Estimates for ideal, clean interfaces

{"compound": "Im-3m Na(100) on Fm-3m YSb(100)", "method": "estimated r2SCAN+rVV10", "work of separation per unit area [J m⁻²]": 0.61}
{"compound": "B2 TiTc(110) with an orthorhombic Nb2B3(111) overlayer", "method": "estimated r2SCAN+rVV10", "work of separation per unit area [J m⁻²]": 4.35}
{"compound": "cubic LaPb3(110) with a TaN(10-11) (P-6m2) overlayer", "method": "estimated r2SCAN+rVV10", "work of separation per unit area [J m⁻²]": 2.28}
{"compound": "orthorhombic BaBr2(001) with an α-Al(111) overlayer", "method": "estimated r2SCAN+rVV10", "remark": "this method failed a lab check: work of separation", "work of separation per unit area [J m⁻²]": 0.35}
{"compound": "fluorite-type DyH2(111) with a Td-WTe2(001) overlayer", "method": "estimated r2SCAN+rVV10", "work of separation per unit area [J m⁻²]": 1.06}
{"compound": "cubic LuRh2(110) with a hexagonal TiB2(0001) overlayer", "method": "estimated r2SCAN+rVV10", "work of separation per unit area [J m⁻²]": 5.32}
{"compound": "tetragonal BaNb7O9(001) with a tetragonal Co2B(110) overlayer", "method": "estimated r2SCAN+rVV10", "work of separation per unit area [J m⁻²]": 1.91}
{"compound": "P63/mmc Dy(0001) on Fd-3m LaMg2(110)", "method": "estimated r2SCAN+rVV10", "work of separation per unit area [J m⁻²]": 1.99}
{"compound": "cubic CdSe(110) with an orthorhombic VB(010) overlayer", "method": "estimated r2SCAN+rVV10", "remark": "this method failed a lab check: work of separation", "work of separation per unit area [J m⁻²]": 2.1}
{"compound": "rhombohedral GeSb2Te4(0001) with a monoclinic BiVO4(010) overlayer", "method": "estimated r2SCAN+rVV10", "work of separation per unit area [J m⁻²]": 0.31}
{"compound": "P6/mmm AlB2(10-12) on Fm-3m YSb(100)", "method": "estimated r2SCAN+rVV10", "work of separation per unit area [J m⁻²]": 1.39}
{"compound": "Fm-3m La(100) on Fd-3m MgSc2S4(100)", "method": "estimated r2SCAN+rVV10", "remark": "this method failed a lab check: work of separation", "work of separation per unit area [J m⁻²]": 2.09}
{"compound": "orthorhombic MoP2(010) with a bcc Nb(100) overlayer", "method": "estimated r2SCAN+rVV10", "work of separation per unit area [J m⁻²]": 4.61}
{"compound": "Pm-3m YbHg(110) on Pm-3m ErMg(110)", "method": "estimated r2SCAN+rVV10", "work of separation per unit area [J m⁻²]": 2.22}
{"compound": "orthorhombic GdAlO3(001) with a cubic LaRh2(110) overlayer", "method": "estimated r2SCAN+rVV10", "remark": "this method failed a lab check: work of separation", "work of separation per unit area [J m⁻²]": 1.94}
{"compound": "hexagonal Ru(10-10) with an α-MoGe2(001) overlayer", "method": "estimated r2SCAN+rVV10", "work of separation per unit area [J m⁻²]": 4.47}